Estimated by a model fitted to DFT

Sr2Ge(001) (Pnma) on MgTiO3(01-12) (R-3) by estimated r²SCAN+rVV10 => work of separation 1.05 J/m2
Gd2BiO2(103) (I4/mmm) on La(100) (Fm-3m) by estimated r²SCAN+rVV10 => work of separation 2.01 J/m2
TbHg(110) (Pm-3m) on Bi4Si3O12(110) (I-43d) by estimated r²SCAN+rVV10 (remark: this method failed a lab check: work of separation) => work of separation 2.58 J/m2
P42/nmc Nb4O5(100) on I4/mmm Y2BiO2(101) by estimated r²SCAN+rVV10 => work of separation 2.55 J/m2
LuMg(100) (Pm-3m) on HgIn(01-12) (R-3m) by estimated r²SCAN+rVV10 => work of separation 2.6 J/m2
Fm-3m Li2Te(111) on Pnnm InS(010) by estimated r²SCAN+rVV10 => work of separation 0.49 J/m2
LaRu2(110) (Fd-3m) on Na2Se(110) (Fm-3m) by estimated r²SCAN+rVV10 (remark: this method failed a lab check: work of separation) => work of separation 1.14 J/m2
Nb(110) on a CaWO4(112) substrate by estimated r²SCAN+rVV10 (remark: this method failed a lab check: a work of adhesion's change between two substrates) => work of separation 1.53 J/m2
TiAl(101) on Ta-ended TaN(10−11) (tungsten carbide structure) by estimated r²SCAN+rVV10 (remark: this method has passed no lab check, and failed one on pairs that react) => work of separation 3.91 J/m2
NbAu2(10-10) (P6/mmm) on LaCuO3(11-20) (R-3c) by estimated r²SCAN+rVV10 => work of separation 4.82 J/m2
Pm-3n Mo3Ga(110) on R-3m KPrTe2(10-14) by estimated r²SCAN+rVV10 (remark: this method failed a lab check: work of separation) => work of separation 1.61 J/m2
Th3P4(110) (I-43d) on Ag2SO4(111) (Fddd) by estimated r²SCAN+rVV10 => work of separation 1.99 J/m2